Provenance: each value below was estimated by a machine-learned model emulating the named method, and none was calculated or measured. Some random noise has been added.

The value we adopt for the ML-estimated HSE06 defect-pair binding energy of the nearest-neighbour pair of Cd on the Ge sublattice and a single Al interstitial in SiGe (F-43m) (remark: all defects neutral) is about 2.6 eV.
The value we adopt for the ML-estimated r2SCAN+rVV10 impurity-modified work of separation of an interface holding H at a coverage of 0.91 ML between W(110) and rock salt-type MgO(110) (remark: this method failed a lab check: a work of adhesion's change between two substrates) is 1.0 J/m².
Property: pair binding energy (neutral charge states, negative if unbound); system: a complex of a single Ca atom replacing Ge and the Na_i defect at nearest-neighbour separation in germanium; ML-estimated HSE06 value: about 1.71 eV.
ML-estimated r2SCAN predicts the impurity-modified work of separation for RuAl(110) bonded to rock salt-type VC(001) with B at a dose of 5.2e14 cm^-2 in between (remark: not checked against measurements) to be about 2.49 J/m2.
Note that the ML-estimated HSE06 interstitial detachment energy (cost of moving the added interstitial far from the cluster, all species neutral) for one Ru atom in an interstitial position trapped by the GaV cluster in silicon is about 3.8 eV.
The ML-estimated r2SCAN+rVV10 result for the interfacial work of separation of a layer of Ru(0001) on a substrate of ZrC(110) (rock salt structure) with Zr at 12.8 atoms per nm² sandwiched between them (remark: this method has passed no lab check, and failed one on pairs that react) is about 4.6 J/m².
The ML-estimated r2SCAN data give the segregation energy per dopant atom for Be at a site normally held by Si in the interfacial region of ZrIr3 (relaxed from COD 1523584)/Si(111) (remark: an idealized interface) as about -1.6 eV.
